A fitted model's guesses for materials that may not exist (not first-principles results)

With ML-r2SCAN + spin-orbit coupling, we obtain for CaBi<sub>4</sub>O<sub>7</sub> (C2/c) a valence spin splitting coefficient α of 0.0000 eV Å.

With ML-r2SCAN + spin-orbit coupling, we obtain for KNaCa<sub>2</sub>Br<sub>6</sub> (P4<sub>2</sub>/mnm) a valence spin splitting coefficient α of 0.0000 eV Å.

Calculations on SmBi<sub>3</sub>S<sub>6</sub> (P2<sub>1</sub>/m) with ML-r2SCAN + spin-orbit coupling yield a valence spin splitting coefficient α of 0.0000 eV Å.

With ML-r2SCAN + spin-orbit coupling, we obtain for Sr<sub>2</sub>InAlTe<sub>5</sub> (Cmc2<sub>1</sub>) a valence spin splitting coefficient α of 0.1606 eV Å.

Calculations on NaLiYAgCl<sub>6</sub> (P-1) with ML-r2SCAN + spin-orbit coupling yield a valence spin splitting coefficient α of 0.0000 eV Å.

Calculations on Rb<sub>4</sub>Mn<sub>2</sub>SnAs (P-6m2) with ML-r2SCAN + spin-orbit coupling yield a valence spin splitting coefficient α of 0.0940 eV Å.

Calculations on NaAg<sub>2</sub>Cl<sub>3</sub> (I4/mmm) with ML-r2SCAN + spin-orbit coupling yield a valence spin splitting coefficient α of 0.0000 eV Å.

With ML-r2SCAN + spin-orbit coupling, we obtain for BiCaVO<sub>5</sub> (P2<sub>1</sub>/c) a valence spin splitting coefficient α of 0.0000 eV Å.

With ML-r2SCAN + spin-orbit coupling, we obtain for Na3HfF7 (Cm) a valence spin splitting coefficient α of 0.0988 eV Å.

Calculations on C16H23NO8 (P1) with ML-r2SCAN + spin-orbit coupling yield a valence spin splitting coefficient α of 0.0007 eV Å.

Calculations on BaBOF<sub>3</sub> (P2<sub>1</sub>/c) with ML-r2SCAN + spin-orbit coupling yield a valence spin splitting coefficient α of 0.0000 eV Å.

With ML-r2SCAN + spin-orbit coupling, we obtain for calcium metastannate (CaSnO<sub>3</sub>) (R-3c) a valence spin splitting coefficient α of 0.0000 eV Å.

With ML-r2SCAN + spin-orbit coupling, we obtain for rubidium bromide (RbBr) (Pm-3m) a valence spin splitting coefficient α of 0.0000 eV Å.

Calculations on K<sub>3</sub>VTa<sub>2</sub>O<sub>9</sub> (P-3m1) with ML-r2SCAN + spin-orbit coupling yield a valence spin splitting coefficient α of 0.0000 eV Å.

With ML-r2SCAN + spin-orbit coupling, we obtain for Pm₂ScInF₁₂ (R3̄) a valence spin splitting coefficient α of 0.0000 eV Å.

With ML-r2SCAN + spin-orbit coupling, we obtain for hafnium disulfate (Hf(SO<sub>4</sub>)<sub>2</sub>) (C2/m) a valence spin splitting coefficient α of 0.0000 eV Å.